Estimates, from a fitted model

For each compound: ML-estimated band gap [eV]; ML-estimated Young's modulus [GPa]; ML-estimated heat of formation [eV/atom]
Cd₃In₂O₆ is 2.38 105 -1.5
LuWIO4 is 2.66 64 -2.5
Rb2Ni3H2S3O12F4 is 4.47 62 -1.8
Al₂.₁Te₄Ag₀.₁Hg₀.₄Cd₀.₄ is 1.67 43.2 -0.55
tetragonal BeAs₂Sn (space group I-42d, #122) is 1.20 104 -0.19
Zn₀.₃Cd₀.₇Se is 1.92 51 -0.76
K0.87Ga0.8Sn0.13Se2 is 2.21 30.0 -1.0
orthorhombic BaGa₂Te₄ (space group Imma, #74) is 1.33 36.4 -0.9
La₀.₉Tb₀.₁F₃ is 8.59 107 -4.4
Zn₀.₂₅Cd₀.₇₅SnAs₂ is 0.37 68 -0.17
BaZnS₂ is 3.40 72 -1.7
La₂.₁₂Mn₅.₈₈S₁₂ is 1.23 80 -1.3
NaNdHgSe3 is 2.17 45.3 -1.3
NdS₃ is 2.10 75 -1.6
EuCuSbSe3 is 1.25 49.1 -0.9
CuBi₀.₃₆Sb₀.₆₄S₂ is 1.18 64 -0.33
CsBiTe₂ is 0.54 36.6 -0.63
CaRu₀.₀₅Pd₀.₉₅O₃ is 1.15 184 -1.7
Sn0.3O0.2Pb0.8Se0.7 is 0.45 54 -0.58
Fe₂SeMoO₇ is 2.27 73 -1.6
La₂Cu₂Se₂O₃ is 1.58 96 -2.2
CsCd2SbTeSe3 is 1.66 27.6 -0.65
Ba₃Ge₀.₅Sn₀.₅I₂ is 0.82 28.7 -1.5
BaMg₀.₉Ni₀.₁F₄ is 6.45 82 -3.9
La2Te3WO12 (space group Pnma) is 3.67 82 -2.2
Rb₂NiC₄O₄ is 3.01 36.9 -1.0
VBSe₄ is 1.09 33.0 -0.48
Zn0.99Ga0.01P0.02Se0.98 is 2.61 75 -0.8
NaCuVO₄ is 2.00 91 -2.0
CsMg0.7W1.3O6 is 4.11 69 -2.3
Pr₄Si₃O₁₀F₆ is 6.26 144 -3.8
Sn3SbO5H is 2.27 49.7 -1.4